Formula	Symmetry	Functional	Elastic constant C13 [GPa]
tetragonal IrRhSrP₂	I4̄m2	ML-r2SCAN meta-GGA	55
orthorhombic InGa₃Pd	Cmcm	ML-r2SCAN meta-GGA	63
triclinic In₁₀V₅H₁₅S₄Cl₁₀O₆	P1̄	ML-r2SCAN+rVV10	18
rhombohedral V₃TiLa₂Na₂O₁₂	R32	ML-r2SCAN meta-GGA	116